Output of a DFT surrogate for real and hypothetical materials (not calculations):

ML-r²SCAN with HSE06's shift predicts that amorphous Si51Ni49 oxynitride with 50% N (remark: a learned potential made the glass; this method failed a lab check) has a predicted optical band gap (Tauc) of 3.63 eV. ML-r²SCAN+rVV10 gives NaCd2YBr8 in P2/m an electron effective mass m* of 0.49 m₀. ML-r²SCAN+rVV10 gives amorphous hafnium tantalum germanium oxide (Ta/(Hf+Ta+Ge) = 0.21, Ge/(Hf+Ta+Ge) = 0.08) (remark: a learned potential made the glass) a Young modulus of 131 GPa. ML-r²SCAN gives Sn as a dilute alloying solute in Pd a solution energy relative to the elemental solute of -2.04 eV.